Sc7In3 in #65
functional: ML-r²SCAN
estimated energy gap: 0.0 eV

K3ScGeBr4F6 in #4
functional: ML-r²SCAN
estimated energy gap: 3.7 eV

NaRhIrO6 in #163
functional: ML-r²SCAN
estimated energy gap: 0.0 eV

NaAl3SnP4 in #156
functional: ML-r2SCAN+rVV10
estimated energy gap: 1.1 eV

Ge3WN3 in #2
functional: ML-r²SCAN
estimated energy gap: 0.0 eV

WPd3In in #15
functional: ML-r²SCAN
estimated energy gap: 0.0 eV

Ca8RuNi2 in #12
functional: ML-r²SCAN
estimated energy gap: 0.0 eV

Pd5Zn3 in #129
functional: ML-r²SCAN
estimated energy gap: 0.0 eV